These calculated values have been blurred a little, so none is exact.

At the approximate r2SCAN level, the impurity energy at the interface relative to the Si interior for antimony occupying Ge or Si lattice sites at the interface of Si0.5Ge0.5 on (110)-oriented silicon (1.19×10¹⁴ atoms/cm²) (remark: the alloy is an ordered stand-in) is about 0.03 eV.
[approximate r2SCAN] The impurity energy at the interface relative to the Si interior for sulfur occupying Ge or Si lattice sites at the interface of Si0.75Ge0.25 on (001)-oriented silicon (0.84×10¹⁴ atoms/cm²) (remark: the alloy is an ordered stand-in) is -0.06 eV.
Estimated impurity segregation energy (interface minus bulk Si0.5Ge0.5) for Zn in place of Ge or Si at the interface of Si0.5Ge0.5 on Ge(001) (1.55×10¹⁴ per cm²) (remark: the alloy is an ordered stand-in) (approximate r2SCAN): about -0.3 eV.
For the impurity segregation energy (interface minus bulk GaAs) for Ge replacing Al or Ga at the interface of Al0.25Ga0.75As grown on GaAs(001) (0.78×10¹⁴ atoms/cm²), the approximate r2SCAN value is about 0.03 eV.
We report the approximate r2SCAN impurity energy at the interface relative to the Si interior for Li_i at the Si0.75Ge0.25/Si(001) heterointerface (1.69×10¹⁴ atoms/cm²) (remark: the alloy is an ordered stand-in) as -0.05 eV.
The impurity segregation energy (interface minus bulk Si0.5Ge0.5) obtained with approximate HSE06 for beryllium occupying Ge or Si lattice sites at the interface of Si0.5Ge0.5 on (001)-oriented silicon (1.69×10¹⁴ atoms/cm²) (remark: the alloy is an ordered stand-in) is 0.14 eV.
Using approximate HSE06, we find that the impurity segregation energy (interface minus bulk Al0.25Ga0.75N) for In replacing Al or Ga at the interface of Al0.25Ga0.75N grown on GaN(0001) (2.85×10¹⁴ atoms/cm²) is 0.03 eV.
For the impurity segregation energy (interface minus bulk GaAs) of Bi in place of As or P at the interface of In0.5Ga0.5P on GaAs(001) (0.78×10¹⁴ per cm²), approximate r2SCAN yields about 0.01 eV.
For the impurity energy at the interface relative to the Si interior of Na as an interstitial at the interface of GaP on Si(001) (0.84×10¹⁴ per cm²), approximate r2SCAN yields 0.03 eV.
As for tin substituted for germanium or silicon at the interface of Ge grown on Si(001) (1.69×10¹⁴ atoms/cm²), the impurity energy at the interface relative to the Ge interior with approximate r2SCAN comes out at 0.0 eV.
[approximate r2SCAN] The impurity segregation energy (interface minus bulk GaAs) for interstitial F at the In0.25Ga0.75As/GaAs(001) interface (0.78×10¹⁴ atoms/cm²) is -0.16 eV.
